Crystal; Symmetry; Case; Functional; Surface energy γ [J m⁻²]
(0 1 0) Mg2Be4Al7Pd2Pt surface; Imm2, No. 44; -; ML-r2SCAN meta-GGA; 1.35
(1 0 0) PbSc2O4 surface; Fd-3m, No. 227; -; ML-r2SCAN+U; 0.77
(20-23) MgAlInAg7 surface; P-6m2, No. 187; -; ML-r2SCAN meta-GGA; 0.90
(1 0 0) Zn3Te2S surface; Cmc2_1, No. 36; -; ML-r2SCAN+rVV10; 0.41
(1 0 -1) Th2TiC3 surface; C2/m, No. 12; -; ML-r2SCAN meta-GGA; 0.98
Al2VCo6B10; P1; (001) surface; ML-r2SCAN meta-GGA; 2.06
(1 2 0) Cs4GaInBi4 surface; P2_1/m, No. 11; -; ML-r2SCAN meta-GGA; 0.16
(1 1 0) CaGa2CN4 surface; Pmn2_1, No. 31; -; ML-r2SCAN meta-GGA; 0.87
(0 1 1) Ba4Sc6InSi3Pd3 surface; Immm, No. 71; -; ML-r2SCAN meta-GGA; 0.81
Ba2MgB6O12; R-3; (10-17) surface; ML-r2SCAN meta-GGA; 0.55
ThMg4Hg; C2/m; (110) surface; ML-r2SCAN meta-GGA; 0.89
(1 1 1) H4Si23 surface; Pm-3n, No. 223; -; ML-r2SCAN meta-GGA; 1.09
(1 0 0) DyZrNS2 surface; C2/m, No. 12; -; ML-r2SCAN meta-GGA; 0.61
BaCuGa; P63/mmc; (11-24) surface; ML-r2SCAN meta-GGA; 0.62
Mo15InAs16; C2; (021) surface; ML-r2SCAN meta-GGA; 1.26
(10-10) Ag2Sc2HfS6 surface; P-31m, No. 162; -; ML-r2SCAN meta-GGA; 0.54
(0 2 1) K2Mo2O7 surface; Cmce, No. 64; -; ML-r2SCAN meta-GGA; 0.24
Lu4B3C4; P-1; (104) surface; ML-r2SCAN meta-GGA; 1.38
ZnCo2Si2PbO8; P-31c; (0001) surface; ML-r2SCAN+U; 0.59
(1 0 0) Ba3Sc2S surface; C2/m, No. 12; -; ML-r2SCAN+rVV10; 0.39
WAu; P4/mmm; (201) surface; ML-r2SCAN meta-GGA; 1.95
(10-11) wadeite-type Rb2TiSi3O9 surface; -; -; ML-r2SCAN meta-GGA; 1.02
Y2Ti12Co5Ir3; P1; (1-20) surface; ML-r2SCAN meta-GGA; 1.99
Cu2SnSiS4; I-4; (110) surface; ML-r2SCAN meta-GGA; 0.35
(0 1 0) BaLa4Ga2Sb18RhPb9 surface; C2/m, No. 12; -; ML-r2SCAN+rVV10; 0.61
(1 1 1) rocksalt CuH surface; -; -; ML-r2SCAN meta-GGA; 0.53
(0 1 0) Fe14CoZn surface; Cmmm, No. 65; -; ML-r2SCAN meta-GGA; 2.35
SrCaZn2Sn2; P-3m1; (0001) surface; ML-r2SCAN meta-GGA; 0.83
Hf6Ti4Sn3Ge3; P42/mmc; (111) surface; ML-r2SCAN meta-GGA; 1.77
(1 0 0) TiZn11Al surface; Imm2, No. 44; -; ML-r2SCAN meta-GGA; 1.04
(0 1 3) ZrSr2MgO5 surface; Immm, No. 71; -; ML-r2SCAN meta-GGA; 1.12
(1 1 1) YAuIn5 surface; P4/mmm, No. 123; -; ML-r2SCAN meta-GGA; 0.58